Values estimated by a neural network for materials that may not exist:

ML-r²SCAN+rVV10 run on Ra₂Pt(112̄0) surface (space group #160) finished: E_surf = 0.40 J/m2
ML-r2SCAN run on LuY₇O₁₂ (space group #24) finished: static relative permittivity = 12.8